Learned estimates of DFT results for known or invented materials

1. Si13H18Y2O4 in Cc: ML-r²SCAN+rVV10 hole effective mass 4 m0
2. In3SbSe2S in Pmn2_1: ML-HSE06 with spin-orbit coupling where it matters, averaged at 300 K, over all directions avg. mh* at the HSE06 level 0.5 m0
3. Cs2Cr2UTe6 in C2/m: ML-r²SCAN+rVV10 hole effective mass 2.1 m0
4. AgNbF6 in R-3m: ML-r2SCAN meta-GGA hole effective mass 10 m0